Estimated by a model fitted to DFT

compound & space group & case & theory & remark & result \\
\hline
4H-silicon carbide & #186 & Al-on-C substitution adjacent to a P-on-Si substitution & surrogate HSE & - & pairing energy (neutral pair from neutral constituents, positive if bound) 3.18 eV \\
monoclinic hafnium oxide & #14 & In-on-Hf substitution adjacent to a Li-on-Hf substitution & surrogate HSE & shallow levels aren't counted & charge-state transition level (-/0) referenced to the VBM 1.02 eV \\
β-silicon nitride & - & Ga-on-N substitution adjacent to a Sn-on-Si substitution & ML-predicted HSE & - & pairing energy (($\mathrm{Ga_{N}}$-$\mathrm{Sn_{Si}}$)$^{••}$ from $\mathrm{Ga_{N}}^{••}$ + $\mathrm{Sn_{Si}}^{×}$, positive if bound) 1.35 eV \\
zinc-blende cadmium telluride & #216 & vacancy-assisted diffusion of substitutional C on Te sites, q = -2 & ML-HSE & - & migration barrier 1.9 eV \\
rutile tin dioxide & #136 & Si-on-Sn substitution adjacent to Cl at an interstitial site & ML-estimated HSE & shallow levels aren't counted & charge-state transition level (2+/3+) referenced to the VBM 0.17 eV \\
anatase (titanium dioxide) & - & Li-on-Ti substitution adjacent to a Ni-on-Ti substitution & ML-predicted HSE & - & pairing energy (($\mathrm{Li_{Ti}}$-$\mathrm{Ni_{Ti}}$)′′′′′ from $\mathrm{Li_{Ti}}$′′′ + $\mathrm{Ni_{Ti}}$′′, positive if bound) -0.43 eV \\
zinc-blende GeSi & #216 & Bi-on-Ge substitution adjacent to a Ga-on-Si substitution, modeled as an ordered alloy & surrogate HSE & - & pairing energy (neutral pair from neutral constituents, positive if bound) 1.57 eV \\
rutile germanium dioxide & - & As-on-Ge substitution adjacent to C at an interstitial site & ML-HSE & - & pairing energy (neutral pair from neutral constituents, positive if bound) 1.21 eV \\
theta-alumina & - & Sn-on-Al substitution adjacent to a Sn-on-Al substitution & estimated HSE & - & pairing energy (($\mathrm{Sn_{Al}}$-$\mathrm{Sn_{Al}}$)′′ from $\mathrm{Sn_{Al}}$′ + $\mathrm{Sn_{Al}}$′, positive if bound) 0.04 eV \\
rhombohedral lanthanum aluminate & #167 & Na-on-La substitution adjacent to a vacancy on the La sublattice & ML-HSE & shallow levels aren't counted & charge-state transition level (-/0) referenced to the VBM 0.54 eV \\
A-type lanthanum oxide & - & I-on-O substitution adjacent to a Zr-on-La substitution & ML-HSE & - & pairing energy (Fermi energy at the conduction band edge, positive if bound) 1 eV \\
C & Fd-3m & N on C's site next to Ti on C's site & estimated HSE & shallow levels aren't counted & charge-state transition level (-/0) under the CBM 1.22 eV \\
2H-tungsten disulfide & - & Mo-on-W substitution adjacent to Ni at an interstitial site & ML-HSE & - & pairing energy (($\mathrm{Mo_{W}}$-$\mathrm{Ni_{i}}$)$^{•}$ from $\mathrm{Mo_{W}}^{×}$ + $\mathrm{Ni_{i}}^{•}$, positive if bound) -0.08 eV \\
cubic scandium oxide & - & N-on-O substitution adjacent to Mn at an interstitial site & ML-estimated HSE & shallow levels aren't counted & charge-state transition level (3+/4+) referenced to the VBM 0.88 eV \\
wurtzite zinc oxide & - & vacancy on the Zn sublattice adjacent to Ni at an interstitial site & ML-HSE & - & pairing energy (($\mathrm{V_{Zn}}$-$\mathrm{Ni_{i}}$)$^{•}$ from $\mathrm{V_{Zn}}$′ + $\mathrm{Ni_{i}}^{••}$, positive if bound) 3.05 eV \\
InP & F-43m & Sc migration by the interstitial mechanism, zinc-blende, charge +3 & ML-predicted r²SCAN & - & migration barrier 1.68 eV \\
quartz (silica) & #154 & Al-on-Si substitution adjacent to a Be-on-Si substitution & ML-HSE & - & pairing energy (($\mathrm{Al_{Si}}$-$\mathrm{Be_{Si}}$)′′′ from $\mathrm{Al_{Si}}$′ + $\mathrm{Be_{Si}}$′′, positive if bound) -2.1 eV \\
hexagonal boron nitride & - & La-on-B substitution adjacent to a vacancy on the B sublattice & estimated HSE & shallow levels aren't counted & charge-state transition level (2-/-) under the CBM 1.52 eV \\
MgO & Fm-3m & Sn on Mg's site next to Ti on Mg's site & estimated HSE & - & pairing energy (($\mathrm{Sn_{Mg}}$-$\mathrm{Ti_{Mg}}$)′′ from $\mathrm{Sn_{Mg}}$′ + $\mathrm{Ti_{Mg}}^{×}$ + e⁻, positive if bound) 0.49 eV \\
2H-MoS2 & P63/mmc & C on Mo's site next to N on S's site & ML-HSE & - & pairing energy (Fermi energy at mid-gap, positive if bound) 0 eV \\
ZrO2 & P21/c & Se migration by the vacancy mechanism, monoclinic, on O's site, paired with a vacancy of O, charge -2 & surrogate r²SCAN & - & migration barrier 3.09 eV \\
garnet YAG & #230 & $\mathrm{As_{i}}$ migration, q = +1 & estimated r²SCAN & - & migration barrier 0.79 eV \\
bixbyite indium oxide & - & Ga-on-O substitution adjacent to Cl at an interstitial site & ML-estimated HSE & - & pairing energy (neutral pair from neutral constituents, positive if bound) 1.49 eV \\
wurtzite aluminum nitride & #186 & $\mathrm{P_{i}}$ migration, q = +1 & ML-estimated r²SCAN & - & migration barrier 1.22 eV \\